Read every value below as a machine-learned estimate of what the stated method would give, not as a calculation or measurement. Some random noise has been added.

According to ML-HSE06, the binding energy (positive if they attract) (between neutral defects) for the complex formed by the B interstitial and the vanadium interstitial in zircon-type hafnium silicate equals 1.5 eV.
We report the ML-HSE06 neutral-pair binding energy for the first-neighbour pair formed by Mg at a site normally held by W and the Sc adatom in 1L WS2 as about 4.1 eV.
For molybdenum in an interstitial position next to a carbon-for-silicon substitution in sinoite (disilicon dinitride oxide), the pairing energy (neutral defects, isolated defects minus complex) at the ML-HSE06 level of theory is 3.4 eV.
For the P–Sr complex (P_O–Sr_Sc) in cubic Sc₂O₃ (No. 206), the binding energy (positive if they attract) (between neutral defects) at the ML-HSE06 level of theory is 1.4 eV.
If you need the pair binding energy (neutral pair from neutral constituents, energy cost of separating the pair) for a pair made of Sn at the Hf position and Ta in an interstitial position in monoclinic hafnium oxide, ML-HSE06 gives 2.0 eV.
In the case of the Mo–Ru complex (Mo_{i}–Ru_{Ga}) in zinc-blende gallium arsenide, the complex binding energy (isolated defects minus complex) for neutral defects from ML-HSE06 is 1.3 eV.
The ML-HSE06 data give the binding energy (positive if they attract) (between neutral defects) for the Ba(Si)-Br(O) complex in ZrSiO4 (zirconium silicate) (I41/amd) as 6.11 eV.
The predicted pair binding energy (isolated defects minus complex) for neutral defects for Mn on Hf's site next to interstitial vanadium in monoclinic HfO2 (P21/c), using ML-HSE06, is 6.8 eV.
Applied to the complex formed by an Al self-interstitial and Fe on the Al site (Al_i–Fe_Al) in theta-alumina, ML-HSE06 gives the pair binding energy (neutral pair from neutral constituents, > 0 is attractive) as 3.22 eV.
ML-HSE06 predicts the binding energy (positive if they attract) (between neutral defects) for the silver–copper complex (Ag_Ga–Cu_Ga) in GaAs to be about 0.4 eV.
Going by ML-HSE06, the binding energy of the complex (positive = bound) for neutral pair from neutral constituents for the (Naᵢ + Auᵢ) complex in zinc blende AlAs should be 1.48 eV.
